Machine-learning estimates, not calculations

* P-43m Cu3NbS4 (100)/I41/a BaMoO4 (001) interface: ML-predicted r²SCAN+rVV10 ideal work of separation 0.83 J/m2
* Cmcm Hf3AlN (010)/Fd-3m PrPt2 (110) interface: ML-predicted r²SCAN+rVV10 ideal work of separation 4.23 J/m2
* RuAl (110) on a rock salt-structured ZrN (110) substrate: ML-predicted r²SCAN+rVV10 (remark: this method has passed no lab check, and failed one on pairs that react) ideal work of separation 3.55 J/m2
* R-3c AlF3 (0001)/P3121 GaAsO4 (0001) interface: ML-predicted r²SCAN+rVV10 ideal work of separation 1.72 J/m2
* P6/mmm ZrB2 (11-20)/I-42m Zr3GeO8 (001) interface: ML-predicted r²SCAN+rVV10 (remark: this method failed a lab check: work of separation) ideal work of separation 2.02 J/m2
* P-3m1 HfSe2 (0001)/Cmc21 Rb2S3 (110) interface: ML-predicted r²SCAN+rVV10 ideal work of separation 0.28 J/m2
* Pnma TiB (001)/F-43m InP (100) interface: ML-predicted r²SCAN+rVV10 (remark: this method failed a lab check: work of separation) ideal work of separation 3.15 J/m2
* Cmcm Fe3Al2Si4 (010)/R-3c IrF3 (10-14) interface: ML-predicted r²SCAN+rVV10 (remark: this method failed a lab check: work of separation) ideal work of separation 4.3 J/m2
* I41md TaAs (103)/Fm-3m NiO (100) interface: ML-predicted r²SCAN+rVV10 (remark: this method failed a lab check: work of separation) ideal work of separation 1.13 J/m2
* Pm-3m ScAl3 (111)/Cmcm SrSn (001) interface: ML-predicted r²SCAN+rVV10 ideal work of separation 1.3 J/m2
* Pm-3m SrTl(110) on Pm-3m MgPd(100): ML-predicted r²SCAN+rVV10 ideal work of separation 2.32 J/m2
* Fm-3m NaI (100)/Pa-3 MgTe2 (100) interface: ML-predicted r²SCAN+rVV10 ideal work of separation 0.19 J/m2
* Rh (111) on a Sn-terminated 211 MAX-structured Ti2SnC (0001) substrate: ML-predicted r²SCAN+rVV10 (remark: this method has passed no lab check, and failed one on pairs that react) ideal work of separation 3.75 J/m2
* Pm-3m ScAl3(111) on Pnma LaGaO3(110): ML-predicted r²SCAN+rVV10 (remark: this method failed a lab check: work of separation) ideal work of separation 1.38 J/m2
* F-43m SiC(100) on P63/mmc SrAgP(10-14): ML-predicted r²SCAN+rVV10 ideal work of separation 2.91 J/m2
* Fd-3m Bi2Ir2O7 (100)/Fm-3m Rb2PtCl6 (100) interface: ML-predicted r²SCAN+rVV10 (remark: this method failed a lab check: work of separation) ideal work of separation 0.71 J/m2
* Sr (111) on a monazite-structured LaPO4 (010) substrate: ML-predicted r²SCAN+rVV10 (remark: this method failed a lab check: a work of adhesion's change between two substrates) ideal work of separation 0.59 J/m2
* F-43m BP (110)/F-43m ZnS (100) interface: ML-predicted r²SCAN+rVV10 ideal work of separation 1.17 J/m2
* P63/mmc Lu (10-11)/P6/mmm LaZn5 (0001) interface: ML-predicted r²SCAN+rVV10 ideal work of separation 2.94 J/m2
* Pm-3m Ti3AlC (100)/Pa-3 CuS2 (100) interface: ML-predicted r²SCAN+rVV10 ideal work of separation 4.12 J/m2
* Fm-3m Al(111) on Pnma LaBO3(101): ML-predicted r²SCAN+rVV10 (remark: this method failed a lab check: work of separation) ideal work of separation 0.62 J/m2
* P4/mbm Nb3Si2 (110)/P4/mmm FePt (101) interface: ML-predicted r²SCAN+rVV10 ideal work of separation 4.22 J/m2
* CuZn(110) on TaSi2(10−11) (C40 structure): ML-predicted r²SCAN+rVV10 (remark: this method has passed no lab check, and failed one on pairs that react) ideal work of separation 2.8 J/m2
* P42/mnm RuO2 (101)/Cmcm TlI (010) interface: ML-predicted r²SCAN+rVV10 (remark: this method failed a lab check: work of separation) ideal work of separation 0.56 J/m2
* Pnma Ca3SiO(001) on I-43d Th3Sb4(110): ML-predicted r²SCAN+rVV10 ideal work of separation 1.22 J/m2
* F-43m ZnSe(100) on Pm-3m KTaO3(100): ML-predicted r²SCAN+rVV10 ideal work of separation 0.77 J/m2
* P4/mmm TiAlN2 (001) [rock salt (100)]/I4/mmm In (110) interface: ML-predicted r²SCAN+rVV10 ideal work of separation 1.29 J/m2
* P-62m CaAgAs (10-10)/Fd-3m Gd2Sn2O7 (110) interface: ML-predicted r²SCAN+rVV10 ideal work of separation 1.15 J/m2
* Fm-3m Xe (110)/P42/nmc HfO2 (100) interface: ML-predicted r²SCAN+rVV10 ideal work of separation 0.24 J/m2
* P21 Te2O5 (10-1)/I4/mmm Ba2ZnN2 (101) interface: ML-predicted r²SCAN+rVV10 ideal work of separation 0.83 J/m2
* P63/mcm Y5Si3 (10-10)/Cmcm SnSe (010) interface: ML-predicted r²SCAN+rVV10 (remark: this method failed a lab check: work of separation) ideal work of separation 1.81 J/m2
* P21212 Pd7Se4(110) on P6/mmm LaCu2(10-11): ML-predicted r²SCAN+rVV10 ideal work of separation 2.62 J/m2